Output of a DFT surrogate for possibly hypothetical materials (not first-principles results).

[ML-DFT-r2SCAN] Ir3V/amorphous Al2O3 stack, interfacial oxygen 7 nm⁻² (remark: a learned potential made the glass; this method failed a lab check): effective gate work function φ_m,eff = 6.06 eV
[ML-DFT-HSE06] FrK2Si2PH4F20 (space group P21): estimated E_gap = 9.30 eV
[ML-DD-RSH-CAM] CdZn2S3 (space group Cc, #9), Sc_Zn defect (remark: further charges may be stable): (+/0) defect level above the top of the valence band = 3.31 eV
[ML-DFT-r2SCAN] MnCoRhSi (space group F-43m, #216): plasma frequency ω_p = 4.79 eV
[ML-r2SCAN+rVV10] C11H12OS2 (space group P-1): conduction-band effective mass = 4.3 m_e
[ML-r2SCAN+rVV10] SrRhSi(001) surface (space group P21/c, #14): work function φ = 2.83 eV
[ML-DFT-r2SCAN] La4Mn7Ge6 (space group P4/mmm, #123): ΔH_f = -0.57 eV/atom
[ML-DFT-r2SCAN] a-(SiO2)0.58(In2O3)0.183(SnO2)0.237 (remark: a learned potential made the glass): ε(0) = 8.9
[ML-DFT-r2SCAN] Al4Rh2O9(110) surface (space group P-43n, #218): IP = 5.78 eV
[ML-r2SCAN with HSE06's shift] amorphous Ta51Ti20La16Pb13 oxide (remark: a learned potential made the glass; this method failed a lab check): estimated Tauc gap = 4.23 eV
[ML-r2SCAN, quasi-harmonic to first order] Sc3Si (space group Pm-3n, #223): mean linear thermal expansion coefficient at 300 K from r2SCAN = 11.1 ppm/°C
[ML-DFT-HSE06] TlYGaCl6 (space group Cc, #9): estimated E_gap = 4.49 eV
[ML-DFT-r2SCAN] TaPd5C4 (space group C2/m): electron-phonon resistivity at 300 K = 37.7 uOhm cm
[ML-r2SCAN+rVV10 with HSE06 band edges] Pd3Sn (111) [Pm-3m] on an Ag2SO4 (001) [Fddd] substrate (remark: this method failed a lab check): electron barrier height = 1.53 eV
[ML-r2SCAN with HSE06 band edges] Ge7PbSe16 (space group P-1), V on Pb's site (remark: further charges may be stable): (0/-) defect level above the top of the valence band = 1.65 eV
[ML-DFT-r2SCAN] RbV2O4(IO3)3 (space group Ima2), neutral O vacancy, O-rich: E_f = 1.07 eV
[ML-DFT-HSE06] BaSc7Cr2As3S10 (space group P-31m, #162): estimated E_gap = 0.92 eV
[ML-r2SCAN+rVV10 with HSE06 band edges] ZnIn2TeSe3 (space group P1, #1), O_Se defect, in the growth that favours it most (remark: further charges may be stable): E_form (E_F at midgap) = 1.00 eV
[ML-DFT-r2SCAN] Te3Si(102) surface (space group I-42d, #122): surface formation energy = 0.20 J/m^2
[ML-DFT-r2SCAN] Ir (space group P63/mmc), dilute Zr solute: solution enthalpy referenced to the pure solute element = -2.34 eV
[ML-DFT-r2SCAN] SrNi2As4 (space group I4/mmm, #139) (remark: without LO-TO splitting): highest Γ-point phonon frequency = 276 cm⁻¹
[ML-DFT-r2SCAN] LiPr2(TeP2)2F3 (space group C2/c, #15): ΔH_f = -1.99 eV/atom
[ML-DFT-r2SCAN] Ru3Ir/amorphous Al2O3 stack, interfacial oxygen 4.5 nm⁻² (remark: a learned potential made the glass; this method failed a lab check): effective gate work function φ_m,eff = 5.51 eV
[ML-DFT-r2SCAN] KAg2Pt (space group Cmcm, #63), neutral V_Pt defect, Pt-rich: E_f = 0.77 eV